This document contains no calculations or measurements, only machine-learned estimates of what each named method would give. Some random noise has been added.

For the pair dissociation energy (energy needed to split the neutral pair into isolated neutral defects) for a complex of the Hf_i defect and a single Mo atom replacing Ge at nearest-neighbour separation in germanium, the ML-HSE06 value is about 2.3 eV.
This section concerns the CuTe/Si(001) interface with Al on a host lattice site (remark: an idealized interface), whose dopant segregation energy in ML-r2SCAN is -1.4 eV.
The binding energy (separated minus paired, all defects neutral) for the 1NN complex of N on the O sublattice with Ti at a site normally held by La in hexagonal La2O3, according to ML-HSE06, is 3.9 eV.
Question: For the La3Se4/Ge(001) heterointerface hosting Hf at an interstitial site (remark: an idealized interface), what is the segregation energy in ML-r2SCAN? Answer: -1.8 eV.
In this work, the neutral-state binding energy for monolayer WSe2 containing substitutional N on the Se site and Sr occupying one W site as nearest neighbours at the ML-HSE06 level is about 1.1 eV.
With ML-r2SCAN, the interface segregation energy (lowest-energy interface site minus semiconductor bulk site) for one Zr atom in an interstitial position at the Si(001) face beneath a layer of amorphous B0.9Hf0.1O1.55 (remark: an idealized interface; a learned potential made the glass) is about -0.5 eV.
For reference, the ML-r2SCAN segregation energy (negative when the best interface site is more stable than a site inside the semiconductor) for the S interstitial at the plane of contact between Mo3Ga (relaxed from COD 4003990) and Si(111) (remark: an idealized interface) is -3.4 eV.
Entry for Si containing the Nb interstitial attached to a complex of one vacancy and three S on adjoining lattice sites: ML-HSE06 interstitial detachment energy (cost of moving the added interstitial far from the cluster, all species neutral) = about 1.65 eV.
Within ML-HSE06, the pairing energy (isolated neutral defects minus neutral pair, positive if bound) for Bi on the O sublattice and the Bi-on-Hf substitution in adjacent positions in the HfSiO4 lattice comes to about 5.3 eV.
For reference, the ML-r2SCAN segregation energy (minimum dopant energy over interface sites minus its energy within the semiconductor) for a single S atom replacing Si at the junction of YGe (CrB type) and Si(111) (remark: an idealized interface) is -2.1 eV.
For one Ag atom in place of a host Al atom and Li on the Al sublattice side by side in AlAs (remark: all defects neutral), the pair binding energy expected from ML-HSE06 is about 0.6 eV.
For a single Br atom replacing Si and Cr at an interstitial site side by side in SiGe, the association energy (energy released on pairing, with all species neutral) expected from ML-HSE06 is about 1.69 eV.
For the binding energy (drop in energy from two distant neutral defects to one neutral pair) of Li substituting for Si immediately neighbouring a single C vacancy in SiC (F-43m), ML-HSE06 yields about 4.25 eV.
